Neural-network predictions for materials that may not exist (not calculations):

When Sc2RuRh5B2 [P4/mbm] is calculated with ML-r2SCAN, the reflection dip wavelength λ_dip is 482 nm.